Estimates from a network trained on simulations for possibly hypothetical materials

Within an ML model of a dielectric-dependent hybrid+SOC, the K₀.₅Ag₀.₅NbO₃/SrZrO₃ interface, strained to PbZr₀.₂₅Sn₀.₇₅O₃ (001) (remark: this method failed a lab check) is found to have a valence band offset ΔEv (positive if lower in SrZrO₃) of 0.9 eV.
Within an ML model of a dielectric-dependent hybrid+SOC, the BiScO₃/YInO₃ interface, strained to LaScO₃ (001) (remark: this method failed a lab check) is found to have a valence band offset ΔEv (positive if lower in YInO₃) of 0.6 eV.
Within an ML model of a dielectric-dependent hybrid+SOC, the β-Al₀.₂₅In₀.₅Ga₁.₂₅O₃/β-Al₁.₂₅In₀.₂₅Ga₀.₅O₃ interface, strained to β-AlIn₀.₅Ga₀.₅O₃ (010) (remark: this method failed a lab check) is found to have a valence band offset ΔEv (positive if lower in β-Al₁.₂₅In₀.₂₅Ga₀.₅O₃) of 0.3 eV.
the PbHf₀.₂₅Sn₀.₇₅O₃/AgNbO₃ interface, strained to KTa₀.₂₅Nb₀.₇₅O₃ (001) was studied in an ML model of a dielectric-dependent hybrid+SOC (remark: this method failed a lab check), where its valence band offset ΔEv (positive if lower in AgNbO₃) equals -0.2 eV.
Sr0.5Ca0.5SnO3/SrHfO3 on YInO3(001) was studied in an ML model of a dielectric-dependent hybrid+SOC (remark: this method failed a lab check), where its valence band offset ΔEv (positive if lower in SrHfO₃) equals -0.2 eV.
Within an ML model of a dielectric-dependent hybrid+SOC, the β-Al₁.₅Ga₀.₅O₃/β-Al₁.₂₅In₀.₅Ga₀.₂₅O₃ interface, strained to β-Ga₂O₃ (010) (remark: this method failed a lab check) is found to have a valence band offset ΔEv (positive if lower in β-Al₁.₂₅In₀.₅Ga₀.₂₅O₃) of 0.0 eV.
Sr0.5Pb0.5SnO3/SrZrO3 on NdScO3(001) was studied in an ML model of a dielectric-dependent hybrid+SOC (remark: this method failed a lab check), where its valence band offset ΔEv (positive if lower in SrZrO₃) equals 1.0 eV.
Within an ML model of a dielectric-dependent hybrid+SOC, the AgNbO₃/NaTa₀.₂₅Nb₀.₇₅O₃ interface, strained to LaScO₃ (001) (remark: this method failed a lab check) is found to have a valence band offset ΔEv (positive if lower in NaTa₀.₂₅Nb₀.₇₅O₃) of 0.6 eV.
Within an ML model of a dielectric-dependent hybrid+SOC, the β-Al₁.₂₅In₀.₅Ga₀.₂₅O₃/β-Al₁.₅In₀.₂₅Ga₀.₂₅O₃ interface, strained to β-In₀.₂₅Ga₁.₇₅O₃ (001) (remark: this method failed a lab check) is found to have a valence band offset ΔEv (positive if lower in β-Al₁.₅In₀.₂₅Ga₀.₂₅O₃) of 0.1 eV.
Within an ML model of a dielectric-dependent hybrid+SOC, the β-Al₀.₇₅In₀.₂₅GaO₃/β-Al₁.₅In₀.₅O₃ interface, strained to β-Al₀.₅Ga₁.₅O₃ (010) (remark: this method failed a lab check) is found to have a valence band offset ΔEv (positive if lower in β-Al₁.₅In₀.₅O₃) of 0.3 eV.
β-Al0.5In0.5GaO3/β-Al1.25In0.5Ga0.25O3 on β-Ga2O3(010) was studied in an ML model of a dielectric-dependent hybrid+SOC (remark: this method failed a lab check), where its valence band offset ΔEv (positive if lower in β-Al₁.₂₅In₀.₅Ga₀.₂₅O₃) equals 0.4 eV.
Within an ML model of a dielectric-dependent hybrid+SOC, PbZr0.75Ti0.25O3/K0.5Ag0.5NbO3 on SrZrO3(001) (remark: this method failed a lab check) is found to have a valence band offset ΔEv (positive if lower in K₀.₅Ag₀.₅NbO₃) of 0.4 eV.